Estimates from a network trained on simulations:

ML-r²SCAN+rVV10 run on BaRh5 (Cc) finished: energy of the lowest-lying plasmon = 8.6 eV
ML-r²SCAN run on Ba3AuSi (C2/m) finished: interconnect figure of merit ρλ = 50.0 ×10⁻¹⁶ Ω m²